Estimated by a model fitted to DFT

crystal & space group & system & functional & remark & result \\
\hline
C & Fd-3m & Bi_C with a neighbouring V_C, q = 0, diamond-cubic & surrogate HSE06 & - & long-range migration barrier 10.47 eV \\
wurtzite ZnO & P63mc & Sc on Zn's site next to interstitial N & ML-HSE06 & shallow levels aren't counted & transition level above valence band (+1/0) 1.02 eV \\